Estimates from a network trained on simulations for possibly hypothetical materials (not first-principles results)

amorphous SiO2/HfO2 with an oxide layer of 75% Zr and 25% Li was studied in ML-r2SCAN (remark: a learned potential made the glass; this method failed a lab check; the HfO2 is largely crystalline), where its Vth change equals -0.36 V.
(Ce,P)Ox-inserted amorphous SiO₂/HfO₂ (inserted cations: 50% Ce, 50% P) was studied in ML-r2SCAN (remark: a learned potential made the glass; this method failed a lab check; the HfO2 is largely crystalline), where its Vth change equals -0.58 V.
Within ML-r2SCAN, amorphous SiO2/HfO2 with an oxide layer of 50% Dy and 50% Ce, at 10.9×10¹⁴ cations/cm² (remark: a learned potential made the glass; this method failed a lab check; the HfO2 is largely crystalline) is found to have a Vth change of -0.45 V.
Within ML-r2SCAN, (Mg,Ho)Ox-inserted amorphous SiO₂/HfO₂ (inserted cations: 50% Mg, 50% Ho) (remark: a learned potential made the glass; this method failed a lab check; the HfO2 is largely crystalline) is found to have a Vth change of -0.34 V.
Within ML-r2SCAN, (Ga,B)Ox-inserted amorphous SiO₂/HfO₂ (inserted cations: 75% Ga, 25% B) (remark: a learned potential made the glass; this method failed a lab check; the HfO2 is largely crystalline) is found to have a Vth change of 0.10 V.
Within ML-r2SCAN, (Sc,P)Ox-inserted amorphous SiO₂/HfO₂ (inserted cations: 75% Sc, 25% P) (remark: a learned potential made the glass; this method failed a lab check; the HfO2 is largely crystalline) is found to have a Vth change of -0.20 V.
Within ML-r2SCAN, (Sn,In)Ox-inserted amorphous SiO₂/HfO₂ (inserted cations: 75% Sn, 25% In) (remark: a learned potential made the glass; this method failed a lab check; the HfO2 is largely crystalline) is found to have a Vth change of -0.04 V.
an amorphous SiO₂–HfO₂ dielectric stack whose Ga–Lu–O interlayer contains 10.9×10¹⁴ cations per square centimetre (50% Ga and 50% Lu) was studied in ML-r2SCAN (remark: a learned potential made the glass; this method failed a lab check; the HfO2 is largely crystalline), where its Vth change equals -0.08 V.
Within ML-r2SCAN, (Al,Rb)Ox-inserted amorphous SiO₂/HfO₂ (inserted cations: 50% Al, 50% Rb) (remark: a learned potential made the glass; this method failed a lab check; the HfO2 is largely crystalline) is found to have a Vth change of -1.02 V.
(Gd,W)Ox-inserted amorphous SiO₂/HfO₂ (inserted cations: 50% Gd, 50% W) was studied in ML-r2SCAN (remark: a learned potential made the glass; this method failed a lab check; the HfO2 is largely crystalline), where its Vth change equals -0.25 V.
Within ML-r2SCAN, amorphous SiO2/HfO2 with an oxide layer of 50% Na and 50% Ge (remark: a learned potential made the glass; this method failed a lab check; the HfO2 is largely crystalline) is found to have a Vth change of -0.87 V.
Within ML-r2SCAN, (Ta,Tl)Ox-inserted amorphous SiO₂/HfO₂ (inserted cations: 75% Ta, 25% Tl) (remark: a learned potential made the glass; this method failed a lab check; the HfO2 is largely crystalline) is found to have a Vth change of -0.45 V.
(Nb,Na)Ox-inserted amorphous SiO₂/HfO₂ (inserted cations: 75% Nb, 25% Na) was studied in ML-r2SCAN (remark: a learned potential made the glass; this method failed a lab check; the HfO2 is largely crystalline), where its Vth change equals -0.65 V.
Within ML-r2SCAN, (B,Ho)Ox-inserted amorphous SiO₂/HfO₂ (inserted cations: 75% B, 25% Ho) (remark: a learned potential made the glass; this method failed a lab check; the HfO2 is largely crystalline) is found to have a Vth change of -0.21 V.
(Po,B)Ox-inserted amorphous SiO₂/HfO₂ (inserted cations: 75% Po, 25% B) was studied in ML-r2SCAN (remark: a learned potential made the glass; this method failed a lab check; the HfO2 is largely crystalline), where its Vth change equals -0.89 V.
(Ce,Mo)Ox-inserted amorphous SiO₂/HfO₂ (inserted cations: 75% Ce, 25% Mo) was studied in ML-r2SCAN (remark: a learned potential made the glass; this method failed a lab check; the HfO2 is largely crystalline), where its Vth change equals -0.47 V.
Within ML-r2SCAN, (Pa,Ga)Ox-inserted amorphous SiO₂/HfO₂ (inserted cations: 75% Pa, 25% Ga) (remark: a learned potential made the glass; this method failed a lab check; the HfO2 is largely crystalline) is found to have a Vth change of -0.13 V.
(Th,La)Ox-inserted amorphous SiO₂/HfO₂ (inserted cations: 75% Th, 25% La) was studied in ML-r2SCAN (remark: a learned potential made the glass; this method failed a lab check; the HfO2 is largely crystalline), where its Vth change equals -0.46 V.
(Ac,B)Ox-inserted amorphous SiO₂/HfO₂ (inserted cations: 75% Ac, 25% B) was studied in ML-r2SCAN (remark: a learned potential made the glass; this method failed a lab check; the HfO2 is largely crystalline), where its Vth change equals -0.54 V.
(Ca,Pr)Ox-inserted amorphous SiO₂/HfO₂ (inserted cations: 50% Ca, 50% Pr) was studied in ML-r2SCAN (remark: a learned potential made the glass; this method failed a lab check; the HfO2 is largely crystalline), where its Vth change equals -0.78 V.
(Sc,Ti)Ox-inserted amorphous SiO₂/HfO₂ (inserted cations: 50% Sc, 50% Ti) was studied in ML-r2SCAN (remark: a learned potential made the glass; this method failed a lab check; the HfO2 is largely crystalline), where its Vth change equals -0.07 V.
Within ML-r2SCAN, (Ta,Pa)Ox-inserted amorphous SiO₂/HfO₂ (inserted cations: 75% Ta, 25% Pa) (remark: a learned potential made the glass; this method failed a lab check; the HfO2 is largely crystalline) is found to have a Vth change of -0.21 V.
Within ML-r2SCAN, an amorphous SiO₂–HfO₂ dielectric stack whose In–Sr–O interlayer contains 10.9×10¹⁴ cations per square centimetre (50% In and 50% Sr) (remark: a learned potential made the glass; this method failed a lab check; the HfO2 is largely crystalline) is found to have a Vth change of -0.78 V.
the amorphous SiO₂/HfO₂ interface with 10.9×10¹⁴ tantalum atoms per cm² added as an oxide layer was studied in ML-r2SCAN (remark: a learned potential made the glass; this method failed a lab check; the HfO2 is largely crystalline), where its Vth change equals -0.22 V.